Calculated results with some random noise added

Crystal; Case; Functional; (+/-) transition level above the valence band [eV]
theta-Al2O3; (Ga_Al + Hf_Al) complex; approximate HSE; 5.78